These calculated values have been blurred a little, so none is exact

Crystal & Case & Functional & Remark & Result \\
\hline
m-HfO2 & Si-on-Hf substitution next to the Lu_Hf substitutional defect & approximate HSE06 & the host may rearrange around Lu_Hf–Si_Hf(+1) & binding energy (positive if they attract) (Fermi level at the host's own trapped hole's level) -0.02 eV \\
Hf0.5Zr0.5O2 in hafnia's polar orthorhombic form, with Hf and Zr in alternate (001) planes & Ga_Hf-W_Hf complex & approximate HSE06 & the host may rearrange around Ga_Hf(+1); a level of Ga_Hf–W_Hf may be missing & binding energy when E_F lies at the host's own trapped hole's level 0.01 eV \\